Machine-learning estimates, not calculations

TlF(100) [Pbcm] on AlGaN$_2$(100) [Pmc2$_1$] [wurtzite (11-20)] / estimated r2SCAN+rVV10 / separation work: 0.58 J m-2
Ru(0001) [P6$_3$/mmc] on TaAs(103) [I4$_1$md] / estimated r2SCAN+rVV10 / separation work: 3.41 J m-2
InN(10$\bar{1}$0) [P6$_3$mc] on HoN(100) [Fm$\bar{3}$m] / estimated r2SCAN+rVV10 / separation work: 1.46 J m-2
Pm-3m VRh3(110) on Pm-3m ScAl3(100) / estimated r2SCAN+rVV10 / separation work: 4.8 J m-2
Na$_2$PtO$_2$(001) [Immm] on KCl(110) [Fm$\bar{3}$m] / estimated r2SCAN+rVV10 / separation work: 0.48 J m-2
Pm-3n Mo3Ga(110) on Im-3m Na(110) / estimated r2SCAN+rVV10 / separation work: 1.43 J m-2
Ta$_3$B$_2$(100) [P4/mbm] on Pt$_2$Ge(10$\bar{1}$0) [P$\bar{6}$2m] / estimated r2SCAN+rVV10 / separation work: 4.42 J m-2
Fm-3m PbSe(110) on Pm-3m TlCl(110) / estimated r2SCAN+rVV10 / separation work: 0.43 J m-2
HoHg(110) [Pm$\bar{3}$m] on AgAlSe$_2$(101) [I$\bar{4}$2d] / estimated r2SCAN+rVV10 (remark: this method failed a lab check: work of separation) / separation work: 1.68 J m-2
Mo$_2$N(101) [I4$_1$/amd] on Ta$_2$Ni(211) [I4/mcm] / estimated r2SCAN+rVV10 / separation work: 5.76 J m-2
Ccce AuSn4(001) on C2/m NbAs2(20-1) / estimated r2SCAN+rVV10 / separation work: 1.26 J m-2
Pnnm CuSe2(001) on I4/m CsAgO(100) / estimated r2SCAN+rVV10 (remark: this method failed a lab check: work of separation) / separation work: 0.53 J m-2
TlInTe$_2$(110) [I4/mcm] on Sr$_2$Sn(001) [Pnma] / estimated r2SCAN+rVV10 / separation work: 1.19 J m-2
N-terminated δ-MoN-type MoN(11$\bar{2}$0) covered by Ni(001) / estimated r2SCAN+rVV10 (remark: this method has passed no lab check, and failed one on pairs that react) / ideal work of separation (W$_{sep}$): 2.66 J m-2
TaN(11$\bar{2}$0) [P$\bar{6}$m2] on Sn(100) [I4$_1$/amd] / estimated r2SCAN+rVV10 / separation work: 2.55 J m-2
BaHfN$_2$(001) [P4/nmm] on InSb(100) [F$\bar{4}$3m] / estimated r2SCAN+rVV10 / separation work: 0.87 J m-2
TiSi(210) [Pnma] on Co$_2$B(101) [I4/mcm] / estimated r2SCAN+rVV10 / separation work: 3.76 J m-2
Nb$_3$S$_4$(10$\bar{1}$0) [P6$_3$/m] on CuAlSe$_2$(110) [I$\bar{4}$2d] / estimated r2SCAN+rVV10 (remark: this method failed a lab check: work of separation) / separation work: 0.92 J m-2
PmPo(100) [Fm$\bar{3}$m] on Au(111) [Fm$\bar{3}$m] / estimated r2SCAN+rVV10 / separation work: 1.75 J m-2
GaS(0001) [P6$_3$/mmc] on MgB$_7$(001) [Imma] / estimated r2SCAN+rVV10 / separation work: 0.42 J m-2
Pm-3m HfRu(110) on Fm-3m CaSe(100) / estimated r2SCAN+rVV10 (remark: this method failed a lab check: work of separation) / separation work: 1.19 J m-2
Ta$_2$Se(001) [P4/nmm] on YbIn(110) [Pm$\bar{3}$m] / estimated r2SCAN+rVV10 / separation work: 0.95 J m-2
K(110) on BN(110) (zinc blende structure) / estimated r2SCAN+rVV10 (remark: this method failed its lab check) / ideal work of separation (W$_{sep}$): 0.91 J m-2
Li(110) [Im$\bar{3}$m] on Rh(100) [Fm$\bar{3}$m] / estimated r2SCAN+rVV10 / separation work: 3.35 J m-2
ErMg(111) [Pm$\bar{3}$m] on Mg$_4$Nb$_2$O$_9$(0001) [P$\bar{3}$c1] / estimated r2SCAN+rVV10 (remark: this method failed a lab check: work of separation) / separation work: 2.27 J m-2
LaCuOSe(100) [P4/nmm] on Bi$_2$O$_2$Te(103) [I4/mmm] / estimated r2SCAN+rVV10 / separation work: 0.81 J m-2
ErMg(110) [Pm$\bar{3}$m] on Ti$_5$Te$_4$(100) [I4/m] / estimated r2SCAN+rVV10 / separation work: 1.46 J m-2
LaSn$_3$(110) [Pm$\bar{3}$m] on ZrTe(11$\bar{2}$0) [P$\bar{6}$m2] / estimated r2SCAN+rVV10 / separation work: 1.62 J m-2
Co(10$\bar{1}$1) [P6$_3$/mmc] on Te$_2$SO$_7$(010) [Pmn2$_1$] / estimated r2SCAN+rVV10 (remark: this method failed a lab check: work of separation) / separation work: 0.5 J m-2
PrHg(110) [Pm$\bar{3}$m] on Mo$_2$GaC(10$\bar{1}$0) [P6$_3$/mmc] / estimated r2SCAN+rVV10 / separation work: 1.92 J m-2
NiSb$_2$(101) [Pnnm] on Mg$_2$Ge(110) [Fm$\bar{3}$m] / estimated r2SCAN+rVV10 (remark: this method failed a lab check: work of separation) / separation work: 1.21 J m-2
InF$_3$(01$\bar{1}$2) [R$\bar{3}$c] on CuGaS$_2$(101) [I$\bar{4}$2d] / estimated r2SCAN+rVV10 / separation work: 0.88 J m-2